Formula	Space group	Functional	Remark	Result
GaSb/In0.8125Al0.1875As0.6875P0.3125 on GaSb(001)	-	ML-HSE06+SOC	this method failed a lab check	valence band offset of GaSb with respect to In0.8125Al0.1875As0.6875P0.3125 0.66 eV
SrPTe3	#58	ML-r2SCAN+rVV10	-	effective mass of electrons 0.62 m_e
AgV3O(PO4)(P2O7)2	Cm	ML-r2SCAN+U	-	estimated bandgap 0.45 eV
monolayer GeS on a RuO2(110) electrode	-	ML-r2SCAN+rVV10 with HSE06 band edges	this method failed a lab check	n-SBH 1.50 eV